Formula & Method & Remark & Formation energy [eV/atom] \\
\hline
a-Si–Hf–O–N (18.1 at.% Si, 17.4 at.% Hf, 51.6 at.% O and 12.9 at.% N) & ML-r²SCAN+rVV10 & a learned potential made the glass & -2.9 \\
amorphous In76Ta16Y8 oxide & ML-r²SCAN+rVV10 & a learned potential made the glass & -2.2 \\
amorphous Ga47Se53 & ML-r²SCAN+rVV10 & a learned potential made the glass & -0.6 \\
amorphous Hf68Al17Mg9Si6 oxide & ML-r²SCAN+rVV10 & a learned potential made the glass & -3.6 \\
a-B–Si–O–N (34.9 at.% B, 6.7 at.% Si, 43.8 at.% O and 14.6 at.% N) & ML-r²SCAN+rVV10 & a learned potential made the glass & -2.1 \\
amorphous Sn63Ge16Zn12Sb9 oxide & ML-r²SCAN+rVV10 & a learned potential made the glass & -1.7 \\
a-SiC:H (72 at.% Si, 8 at.% C and 20 at.% H, 1.978 g/cm3) & ML-r²SCAN+rVV10 & a learned potential made the glass & 0.2 \\
a-Si–Al–Hf–O (12 at.% Si, 12 at.% Al, 11.3 at.% Hf and 64.7 at.% O) & ML-r²SCAN+rVV10 & a learned potential made the glass & -3.3 \\
a-Si–La–B–Mg–O (26.1 at.% Si, 4.2 at.% La, 2.8 at.% B, 2.1 at.% Mg and 64.8 at.% O) & ML-r²SCAN+rVV10 & a learned potential made the glass & -3.0 \\
amorphous Nb69Co17Al14 oxynitride with 41% N & ML-r²SCAN+rVV10 & a learned potential made the glass & -2.0 \\
amorphous Si69Mg25Sn6 oxide & ML-r²SCAN+rVV10 & a learned potential made the glass & -2.9 \\
a-GeSbS (atomic ratio Ge:Sb:S = 25:54:21) & ML-r²SCAN+rVV10 & a learned potential made the glass & 0.0 \\
amorphous Ga44Ge18Te38 & ML-r²SCAN+rVV10 & a learned potential made the glass & -0.2 \\
a-Ta–Ge–Al–O (13.9 at.% Ta, 13.9 at.% Ge, 3.8 at.% Al and 68.4 at.% O) & ML-r²SCAN+rVV10 & a learned potential made the glass & -2.5 \\
a-Si–Al–Hf–La–O (20.5 at.% Si, 8.8 at.% Al, 3.2 at.% Hf, 2.8 at.% La and 64.7 at.% O) & ML-r²SCAN+rVV10 & a learned potential made the glass & -3.2 \\
a-Al–Li–O (32.7 at.% Al, 12.1 at.% Li and 55.2 at.% O) & ML-r²SCAN+rVV10 & a learned potential made the glass & -3.1 \\
a-SnMoS (atomic ratio Sn:Mo:S = 17:11:72) & ML-r²SCAN+rVV10 & a learned potential made the glass & -0.3 \\
a-CsBN (atomic ratio Cs:B:N = 5:22:73, 2.823 g/cm3) & ML-r²SCAN+rVV10 & a learned potential made the glass & -0.1 \\
a-Hf–Sc–O–N (22.1 at.% Hf, 18.8 at.% Sc, 32.5 at.% O and 26.6 at.% N) & ML-r²SCAN+rVV10 & a learned potential made the glass & -2.8 \\
amorphous Fe72Si28 & ML-DFT (r2SCAN) & a learned potential made the glass & -0.1 \\
a-GaSiAs (atomic ratio Ga:Si:As = 19:37:44) & ML-r²SCAN+rVV10 & a learned potential made the glass & -0.1 \\
a-Hf–Ge–O (26.3 at.% Hf, 7 at.% Ge and 66.7 at.% O) & ML-r²SCAN+rVV10 & a learned potential made the glass & -3.3 \\
a-GaGeSe (atomic ratio Ga:Ge:Se = 22:25:53) & ML-r²SCAN+rVV10 & a learned potential made the glass & -0.3 \\
a-SiC2.208N0.958 (3.256 g/cm3) & ML-r²SCAN+rVV10 & a learned potential made the glass & 0.0 \\